Within ML-r2SCAN+rVV10, non-crystalline Nb-B-Y-O (cation ratio Nb:B:Y = 50:29:21) (remark: a learned potential made the glass) is found to have a Young's modulus of 74 GPa.

Cu2 Nd4 O7 (C2/m, monoclinic) was studied in ML-HSE06 hybrid DFT (remark: 4f levels left out), where its predicted band gap equals 3.20 eV.

Oxygen-site nitrogen in Al1 Ge2 O12 Sn2 Ta1 (Cmm2, orthorhombic) was studied in ML-r2SCAN with HSE06 band edges (remark: further charges may be stable), where its transition level above valence band (0/-1) equals 2.08 eV.

Within ML-HSE06 + spin-orbit coupling, the zinc oxide/Al0.625In0.375N heterojunction, coherently strained to (0001)-oriented GaN (remark: this method failed a lab check) is found to have an electron barrier from the first layer into the second of -0.01 eV.

lead selenide (110) covered by manganese dioxide (110), coincidence cell 3 was studied in ML-r2SCAN+rVV10 with HSE06 band edges, where its valence offset (film less substrate) equals -1.70 eV.

Within an ML model of a dielectric-dependent hybrid + spin-orbit coupling, the lanthanum gallate/KNb0.5Ta0.5O3 heterojunction, coherently strained to (001)-oriented SrHfO3 (remark: this method failed a lab check) is found to have an electron barrier from the first layer into the second of -1.94 eV.

Within ML-r2SCAN meta-GGA, La2 N1 Se1 (R3m, rhombohedral) is found to have a shear modulus of 41.2 GPa.

Within ML-HSE06 hybrid DFT, SrAg2GeSe4 (P3121) is found to have a predicted band gap of 1.51 eV.

the TaRh3–CdZnTe2 (110) interface was studied in ML-r2SCAN meta-GGA, where its interface energy equals 1.11 J/m².

Fm-3m Co2MnGa(100) on Fm-3m K2Se(110) was studied in ML-r2SCAN+rVV10 with HSE06 band edges (remark: this method failed a lab check), where its electron barrier equals 0.46 eV.

F6 H4 Rb1 Y3 (Fm-3m, cubic) was studied in ML-HSE06 hybrid DFT, where its energy of formation equals -2.72 eV per atom.

A tungsten-on-yttrium antisite defect in Hf1 O32 Si1 W7 Y7 (P1, triclinic) was studied in ML-HSE06 hybrid DFT (remark: further charges may be stable), where its transition level above valence band (+1/0) equals 1.23 eV.

Within ML-r2SCAN+rVV10, Sc2Ti3Zn2Tc2Ru (R-3m) is found to have a bulk modulus of 151 GPa.

ordered GaSe0.25S0.75 (P63/mmc, hexagonal) was studied in ML-HSE06 with spin-orbit coupling where it matters, over all directions, where its mean electron mass equals 0.53 electron masses.

Within ML-r2SCAN meta-GGA, Ir1 Sn1 Y1 (Pnma, orthorhombic) is found to have a predicted band gap of 0.00 eV.

Within ML-r2SCAN meta-GGA, Bi2 Cd1 S4 (P-1, triclinic) is found to have a bulk modulus of 32.5 GPa.